At the ML-DD-RSH-CAM level, the V_{Cl} defect in KZn2LaO3Cl2 in R32, no. 155 (remark: further charges may be stable) shows a (0/-) acceptor level above the valence band of 6.0 eV.
According to an ML model of a dielectric-dependent hybrid + SOC, K0.5Ag0.5NbO3/Sr0.5Pb0.5TiO3 on Ba0.5Sr0.5HfO3(001) (remark: this method failed a lab check) has an electron barrier from K0.5Ag0.5NbO3 into Sr0.5Pb0.5TiO3 of 0.4 eV.
According to an ML model of the study of adsorption in HSE06+D4 (starting from r²SCAN's structures), Pd16N7 (110) in I-43m, no. 217 has an E_ads of CO (HSE06+D4) of -1.9 eV.
At the ML-r²SCAN+rVV10 with HSE06 band edges level, F-43m AlP(110) on P-3m1 BaMg2Sb2(0001), fit 2 shows a hole barrier from AlP into BaMg2Sb2 of -0.9 eV.
According to ML-r²SCAN with HSE06 band edges, AlGaN2(10-10) covered by platinum monobismuthide (remark: this method failed a lab check) has a Schottky barrier to the conduction band of 2.3 eV.
At the ML-r²SCAN with HSE06's shift level, amorphous Sr51Hf49 oxide (remark: a learned potential made the glass; this method failed a lab check) shows an estimated Tauc gap of 5.2 eV.
According to ML-r²SCAN, quasi-harmonic to first order, Sr2Ni3O8 in C2/m has a direction-averaged linear expansion coefficient α_L(300 K) computed with the r2SCAN functional of 6 ×10⁻⁶ K⁻¹.
At the ML-r²SCAN level, Mo6NbSe8 in P-1, no. 2 shows an estimated band gap E_g of 0.0 eV.
At the ML-r²SCAN+rVV10 level, cadmium ferrite in I-4, no. 82 (evaluated at temperature T = 300 K) shows a κ_L (isotopically pure) of 6 W/mK.
At the ML-r²SCAN level, TlNa2Cl3 (120) in Pmc21, no. 26 shows a surface formation energy of 0.2 J/m2.
According to ML-r²SCAN with HSE06 band edges, zinc oxide (0001) covered by diruthenium phosphide (remark: this method failed a lab check) has a Schottky barrier to the conduction band of -0.2 eV.
According to ML-r²SCAN, the neutral V_{Co} defect in Co4In3Al2Sc6 in P4/mbm, no. 127 (Co-rich regime) has a formation energy of 0.5 eV.